README: all listed values are machine-learned estimates of what the stated method would give and should not be cited as calculations or measurements. Some random noise has been added.

The value we adopt for the ML-r2SCAN best-site segregation energy (interface minus semiconductor interior) of substitutional C on the Si site placed at the Gd-on-SiGe(001) interface (remark: an idealized interface) is -2.6 eV.
For a system consisting of the nearest-neighbour pair of a single Zr interstitial and interstitial Ni in Si2N2O, the ML-HSE06 pair binding energy (neutral charge states, negative if unbound) is 1.8 eV.
ML-r2SCAN predicts the dopant segregation energy (best interface site relative to the semiconductor interior, negative if the interface is preferred) for a substitutional Te atom in the interfacial region of YGa6 (relaxed from COD 1523759)/Si(001) (remark: an idealized interface) to be -2.35 eV.
The bulk-to-interface segregation energy obtained with ML-r2SCAN for a single Se atom replacing Si at the NbPt2 (relaxed from COD 1523673)/Si(111) interface (remark: an idealized interface) is -1.8 eV.
For the amorphous Mg0.8Al0.2O1.1/Si(001) interface with a substitutional Mg atom (remark: an idealized interface; a learned potential made the glass), the interface segregation energy (referenced to the dopant inside the semiconductor, negative if the best interface site attracts it) at the ML-r2SCAN level of theory is -0.95 eV.
For a system consisting of a single Na interstitial at the SiGe(110) face beneath a layer of Mo (remark: an idealized interface), the ML-r2SCAN solute segregation energy (energy with the dopant at its preferred interface site less that with it in the semiconductor) is -1.8 eV.
With the ML-r2SCAN+rVV10 functional, the work of separation (relaxed separated slabs minus the joined interface, per unit area, with the impurity on its preferred side) for the Sn(100)/Sc-ended aluminium diboride-type ScB2(0001) stack with 1 ML of B between the layers (remark: this method has passed no lab check, and failed one on pairs that react) works out to 1.7 J/m².
We consider the Ru interstitial at an interface site in the TiPt3 (relaxed from COD 1539263)/Si(110) stack (remark: an idealized interface), for which the ML-r2SCAN segregation energy (energy change on moving the dopant from inside the semiconductor to its most stable interface site) is about -1.8 eV.
Q: What is the ML-HSE06 binding energy (neutral pair relative to its separate neutral parts, positive if bound) for interstitial Co and Cu at a site normally held by Zn in adjacent positions in the ZnSe lattice? A: about 2.3 eV.
Entry for zinc-blende GaP containing the Nb_i defect and a single Sc atom replacing Ga as nearest neighbours: ML-HSE06 pairing energy (isolated neutral defects minus neutral pair, positive if bound) = 0.9 eV.
With ML-r2SCAN+rVV10, the relaxed work of separation (impurity left on the energetically preferred surface) for C40-type TaSi2(11-21) coated with Au(111), with C at an areal density of 6.1 nm^-2 at the boundary (remark: this method has passed no lab check, and failed one on pairs that react) is 1.9 J/m2.
